Properties predicted by machine learning for materials that may not exist (not first-principles results).

With ML-r²SCAN, we obtain for Ba3SrIn8 (P3m1) an elastic constant (C33) of 64 GPa.